Surrogate-model predictions for real and hypothetical materials (not first-principles results).

formula & functional & remark & E_c − E_F at the interface [eV] \\
\hline
BiGaO₃(100) covered by RuAl(100), fit 2 & ML-r2SCAN+rVV10 with HSE06 band edges & this method failed a lab check & 0.8 \\